Q: What does ML-r2SCAN give for HfPu3In2C2 (P3m1)?
A: The lowest plasmon is 13.8 eV.

Q: What does ML-r2SCAN give for MgZn3In2Sn2Au4 (P4mm)?
A: The lowest plasmon is 11.4 eV.

Q: What does ML-r²SCAN+rVV10 give for Ba2YRh (Amm2)?
A: The lowest plasmon is 7.6 eV.

Q: What does ML-r2SCAN give for Sr2RuSe4 (P-3m1)?
A: The lowest plasmon is 9.8 eV.

Q: What does ML-r2SCAN give for Ta4Cr3Ru2O18 (P4/mmm)?
A: The lowest plasmon is 5.5 eV.

Q: What does ML-r2SCAN give for Sr3Ga2Ge3 (Cmcm)?
A: The lowest plasmon is 12.5 eV.

Q: What does ML-r2SCAN give for Ba6La3Zr3Ti4In3 (P4mm)?
A: The lowest plasmon is 9.9 eV.

Task: estimate the ML-r2SCAN result for PdAgSn2 (P-3m1).
Answer: lowest plasmon 12.5 eV

Q: What does ML-r2SCAN give for Ta3Pt4 (I4/mmm)?
A: The lowest plasmon is 13.9 eV.

Task: estimate the ML-r2SCAN result for Y3Cu2Zn9 (Immm).
Answer: lowest plasmon 13.3 eV

Q: What does ML-r2SCAN give for Ge3IrBi (Pm-3m)?
A: The lowest plasmon is 16.6 eV.

Task: estimate the ML-r2SCAN result for Ti4VO3 (P4/mmm).
Answer: lowest plasmon 10.2 eV

Q: What does ML-r2SCAN give for Pr2LaRu3 (Cmmm)?
A: The lowest plasmon is 10.9 eV.

Task: estimate the ML-r2SCAN result for Ca2Ni5Pt5 (Pmmm).
Answer: lowest plasmon 12.4 eV

Task: estimate the ML-r2SCAN result for Zr2Nb14Cr11Ru4 (P42/mnm).
Answer: lowest plasmon 11.2 eV

Task: estimate the ML-r2SCAN result for BaCu2As4 (Fddd).
Answer: lowest plasmon 13.9 eV

Q: What does ML-r2SCAN give for RhCu2Al2 (Cmmm)?
A: The lowest plasmon is 18.0 eV.

Task: estimate the ML-r2SCAN result for HfZr3Si4Ni5Ir2 (Pm).
Answer: lowest plasmon 19.5 eV

Task: estimate the ML-r2SCAN result for La2NbP3 (I4/mmm).
Answer: lowest plasmon 14.8 eV

Q: What does ML-r2SCAN give for Sc4CuAuC2 (P-6m2)?
A: The lowest plasmon is 11.8 eV.

Task: estimate the ML-r2SCAN result for Ca2Pt9Al (P4/mmm).
Answer: lowest plasmon 16.1 eV

Q: What does ML-r2SCAN give for H2IrPt3Sn4 (P-4m2)?
A: The lowest plasmon is 15.5 eV.

Q: What does ML-r2SCAN give for SrNiGe (P213)?
A: The lowest plasmon is 12.5 eV.

Q: What does ML-r2SCAN give for Sr16In18Si3Bi3Pd18 (P-4m2)?
A: The lowest plasmon is 11.1 eV.